Machine-learning estimates, not calculations

## bixbyite indium oxide (space group Ia$\bar{3}$, no. 206), C–Cl defect pair (C$_{O}$–Cl$_{i}$)
ML-HSE06 hybrid DFT results
association energy for neutral pair from neutral constituents (> 0 is attractive): 0.73 eV

## 4H-SiC (space group P63mc), O on Si's site next to S on C's site
surrogate HSE06 hybrid DFT results
association energy for neutral pair from neutral constituents (> 0 is attractive): 3.88 eV

## 2H-molybdenum disulfide (space group P6$_3$/mmc, no. 194), Mg–Ta defect pair (Mg$_{Mo}$–Ta$_{Mo}$)
ML-predicted HSE06 hybrid DFT results
remark: shallow levels aren't counted
E(-/2-) - E$_{VBM}$: 0.77 eV

## zinc sulfide (space group F$\bar{4}$3m, no. 216), vacancy-mediated F diffusion on the S sublattice, zinc-blende, +1 charge state
surrogate r2SCAN meta-GGA results
migration barrier: 2.47 eV

## monoclinic zirconia, C–Ta defect pair (C$_{Zr}$–Ta$_{Zr}$)
ML-estimated HSE06 hybrid DFT results
remark: shallow levels aren't counted
E$_{CBM}$ - E(-/3-): 0.61 eV

## HfO2 (space group Pca21), Ba on Hf's site next to Be on Hf's site
ML-predicted HSE06 hybrid DFT results
association energy for Ba$_{Hf}^{0}$ + Be$_{Hf}^{-}$ ⇌ (Ba$_{Hf}$-Be$_{Hf}$)$^{-}$ (> 0 is attractive): 2.22 eV

## zinc-blende GaP (space group F-43m), vacancy of P next to interstitial F
surrogate HSE06 hybrid DFT results
remark: shallow levels aren't counted
E(0/2-) - E$_{VBM}$: 1.64 eV

## germanium (space group Fd$\bar{3}$m, no. 227), interstitial Sb diffusion, diamond-cubic, -1 charge state
ML-r2SCAN meta-GGA results
migration barrier: 0.98 eV

## bromellite (beryllium oxide), Na–vacancy defect pair (Na$_{Be}$–Vac$_{Be}$)
ML-estimated HSE06 hybrid DFT results
association energy for neutral pair from neutral constituents (> 0 is attractive): 2.28 eV

## Sc2O3 (space group Ia-3), Mo migration by the vacancy mechanism, bixbyite, on Sc's site, paired with a vacancy of Sc, charge 0
ML-r2SCAN meta-GGA results
migration barrier: 3 eV

## zinc selenide (space group F$\bar{4}$3m, no. 216), interstitial Nb diffusion, zinc-blende, +1 charge state
estimated HSE06 hybrid DFT results
migration barrier: 1.15 eV

## anatase titanium dioxide (space group I4$_1$/amd, no. 141), Fe–Lu defect pair (Fe$_{Ti}$–Lu$_{Ti}$)
ML-HSE06 hybrid DFT results
association energy for Fe$_{Ti}^{+}$ + Lu$_{Ti}^{-}$ ⇌ (Fe$_{Ti}$-Lu$_{Ti}$)$^{0}$ (> 0 is attractive): 0.22 eV

## beta-Si3N4 (space group P63/m), Ag on Si's site next to La on Si's site
ML-estimated HSE06 hybrid DFT results
association energy for neutral pair from neutral constituents (> 0 is attractive): 1.03 eV

## zinc telluride (space group F$\bar{4}$3m, no. 216), interstitial Al diffusion, zinc-blende, +3 charge state
surrogate r2SCAN meta-GGA results
migration barrier: 1.06 eV

## tungstenite (tungsten disulfide) (space group P6$_3$/mmc, no. 194), Mg–Ta defect pair (Mg$_{W}$–Ta$_{W}$)
estimated HSE06 hybrid DFT results
remark: shallow levels aren't counted
E(-/2-) - E$_{VBM}$: 0.88 eV

## aluminum nitride (space group P6$_3$mc, no. 186), vacancy-mediated Mo diffusion on the Al sublattice, wurtzite, neutral
ML-r2SCAN meta-GGA results
migration barrier: 3.06 eV

## wurtzite GaN (space group P63mc), interstitial Cu next to interstitial Ni
ML-predicted HSE06 hybrid DFT results
association energy for Cu$_{i}^{+}$ + Ni$_{i}^{+}$ ⇌ (Cu$_{i}$-Ni$_{i}$)$^{2+}$ (> 0 is attractive): -0.18 eV

## wurtzite zinc oxide, Y–N defect pair (Y$_{Zn}$–N$_{i}$)
surrogate HSE06 hybrid DFT results
association energy for Y$_{Zn}^{+}$ + N$_{i}^{0}$ ⇌ (Y$_{Zn}$-N$_{i}$)$^{+}$ (> 0 is attractive): 0.34 eV

## alpha-alumina (space group R$\bar{3}$c, no. 167), S–Zr defect pair (S$_{O}$–Zr$_{Al}$)
ML-predicted HSE06 hybrid DFT results
association energy for S$_{O}^{0}$ + Zr$_{Al}^{0}$ ⇌ (S$_{O}$-Zr$_{Al}$)$^{0}$ (> 0 is attractive): 0.31 eV

## diamond cubic Si (space group Fd-3m), Sb on Si's site next to interstitial Li
ML-estimated HSE06 hybrid DFT results
remark: shallow levels aren't counted
E(2+/0) - E$_{VBM}$: 0.99 eV

## zinc blende indium phosphide, Ba–N defect pair (Ba$_{In}$–N$_{P}$)
ML-estimated HSE06 hybrid DFT results
association energy for Fermi energy at mid-gap (> 0 is attractive): 0.73 eV

## zinc blende Si$_{0.5}$Ge$_{0.5}$ (space group F$\bar{4}$3m, no. 216), Sb–Ni defect pair (Sb$_{Si}$–Ni$_{i}$), ordered alloy phase
ML-HSE06 hybrid DFT results
association energy for neutral pair from neutral constituents (> 0 is attractive): 0 eV

## YOF (space group R-3m), Cr migration by the interstitial mechanism, rhombohedral, charge 0
ML-predicted r2SCAN meta-GGA results
migration barrier: 1.61 eV

## 2H-tungsten diselenide, As–Ga defect pair (As$_{W}$–Ga$_{Se}$)
ML-estimated HSE06 hybrid DFT results
association energy for As$_{W}^{-}$ + Ga$_{Se}^{0}$ ⇌ (As$_{W}$-Ga$_{Se}$)$^{-}$ (> 0 is attractive): 0.47 eV

## zinc blende aluminum arsenide (space group F$\bar{4}$3m, no. 216), Hf–W defect pair (Hf$_{Al}$–W$_{Al}$)
ML-estimated HSE06 hybrid DFT results
association energy for Hf$_{Al}^{+}$ + W$_{Al}^{+}$ ⇌ (Hf$_{Al}$-W$_{Al}$)$^{2+}$ (> 0 is attractive): -0.07 eV

## HfZrO4 (space group Pc), Mn on Zr's site next to Si on Hf's site, an ordered alloy
estimated HSE06 hybrid DFT results
association energy for Mn$_{Zr}^{3-}$ + Si$_{Hf}^{-}$ ⇌ (Mn$_{Zr}$-Si$_{Hf}$)$^{4-}$ (> 0 is attractive): 0.07 eV

## IGZO (space group P2/m, no. 10), Ge–Mn defect pair (Ge$_{In}$–Mn$_{Ga}$), ordered alloy phase
ML-predicted HSE06 hybrid DFT results
remark: shallow levels aren't counted
E(3+/2+) - E$_{VBM}$: 0.14 eV

## carbon (space group Fd$\bar{3}$m, no. 227), vacancy-mediated F diffusion on the C sublattice, diamond-cubic, -1 charge state
estimated r2SCAN meta-GGA results
migration barrier: 5.09 eV

## lithium tantalate (space group R3c, no. 161), interstitial Si diffusion, rhombohedral, -2 charge state
surrogate r2SCAN meta-GGA results
migration barrier: 1.06 eV

## zircon-type hafnium silicate, As–Ga defect pair (As$_{Hf}$–Ga$_{Si}$)
surrogate HSE06 hybrid DFT results
association energy for neutral pair from neutral constituents (> 0 is attractive): 3.99 eV

## cuprous oxide (space group Pn$\bar{3}$m, no. 224), Cu–Fe defect pair (Cu$_{i}$–Fe$_{i}$)
estimated HSE06 hybrid DFT results
association energy for Fermi energy at mid-gap (> 0 is attractive): 0.33 eV

## hexagonal boron nitride, As–N defect pair (As$_{B}$–N$_{B}$)
surrogate HSE06 hybrid DFT results
remark: shallow levels aren't counted
E$_{CBM}$ - E(2+/+): 3.63 eV